Compound  Method  Remark  Interface separation energy [J m⁻²]
Tl (0001) in contact with YF3 (111) (β-YF3 type)  ML-r2SCAN+rVV10  this method failed a lab check  0.3
Cu3Au (111) in contact with InTaO4 (−111) (wolframite type)  ML-r2SCAN+rVV10  this method failed a lab check  1.1
Cu3Au (111) in contact with Ti-terminated Ti5Si3 (0001) (Mn5Si3 type)  ML-r2SCAN+rVV10  this method failed a lab check  3.1
Ca (111) in contact with CaCO3 (10−14) (calcite type)  ML-r2SCAN+rVV10  this method failed a lab check  0.8
Bi(0001) on LiCl(110) (rock salt structure)  ML-r2SCAN+rVV10  this method failed a lab check  0.2
Ni (111) in contact with Sr-terminated SrMoO3 (001) (cubic perovskite type)  ML-r2SCAN+rVV10  this method failed a lab check  1.5
Os(0001) on Pd2Si(11−21) (Fe2P structure)  ML-r2SCAN+rVV10  this method failed a lab check  4.0
Rh(111) on MoN-ended MoN(11−20) (δ-MoN structure)  ML-r2SCAN+rVV10  this method failed a lab check  4.1
Rh (001) in contact with LiGaO2 (010) (β-NaFeO2 type)  ML-r2SCAN+rVV10  this method failed a lab check  1.8
Ba (110) in contact with MoC (10−10) (tungsten carbide type)  ML-r2SCAN+rVV10  this method failed a lab check  2.4
Ca (001) in contact with VC (001) (rock salt type)  ML-r2SCAN+rVV10  this method failed a lab check  1.7
CuZn (110) in contact with CaTiO3 (100) (orthorhombic perovskite type)  ML-r2SCAN+rVV10  this method failed a lab check  0.8
Ir (001) in contact with Ca-terminated CaTiO3 (010) (orthorhombic perovskite type)  ML-r2SCAN+rVV10  this method failed a lab check  1.4
Ta (110) in contact with AlN (11−20) (wurtzite type)  ML-r2SCAN+rVV10  this method failed a lab check  2.7
K (110) in contact with Al2O3 (100) (β-gallia structure)  ML-r2SCAN+rVV10  this method failed a lab check  0.2
CuAu(101) on Zr-ended CaZrO3(010) (orthorhombic perovskite structure)  ML-r2SCAN+rVV10  this method failed a lab check  1.1
Pb (001) in contact with Si-terminated La2SiO5 (010) (X1 oxyorthosilicate type)  ML-r2SCAN+rVV10  this method failed a lab check  0.4
V (110) in contact with MgF2 (110) (rutile type)  ML-r2SCAN+rVV10  this method failed a lab check  0.9
K(110) on TiSi2(010) (C54 structure)  ML-r2SCAN+rVV10  this method failed a lab check  0.9
TiAl (101) in contact with TiN (110) (rock salt type)  ML-r2SCAN+rVV10  this method failed a lab check  3.5
Ir (001) in contact with YVO4 (110) (zircon type)  ML-r2SCAN+rVV10  this method failed a lab check  1.3
CuAu (101) in contact with SiO2 (0001) (quartz structure)  ML-r2SCAN+rVV10  this method failed a lab check  0.3
In (101) in contact with LaOCl (001) (matlockite type)  ML-r2SCAN+rVV10  this method failed a lab check  0.3
Ni (001) in contact with TiC (001) (rock salt type)  ML-r2SCAN+rVV10  this method failed a lab check  3.6